Estimates, from a fitted model

For each compound: ML-estimated band-gap energy [eV]; ML-estimated enthalpy of formation [eV per atom]; ML-estimated tensile modulus [GPa]
KLuTe2 2.49 -1.5 47
Rb6ZrIn2SeS7 2.72 -1.4 27
Ca2BaTeO6 4.18 -2.7 140
Sm4Se2.4Ge0.6O4 2.55 -3.1 130
SrCaSiSe4 3.07 -1.6 49
Sb2Se5Sr2 1.22 -1.1 48
Sc3YO6 5.76 -3.9 220
Ag2Bi0.95Ru0.05O3 1.30 -0.68 52
ZnTa2F12 7.06 -3.2 45
Rb2TeBr4Cl2 2.12 -1.2 19
Be3P2 (triberyllium diphosphide) 1.56 -0.49 180
Ho3AlS6 2.99 -2.1 90
Nb2Cu2.97Mg0.03O8 2.48 -1.9 110
Rb2SnI4.5Br1.5 1.47 -1.1 13
CsGa5O8 4.47 -2.2 130
K4Ti3Se14 1.46 -1.0 26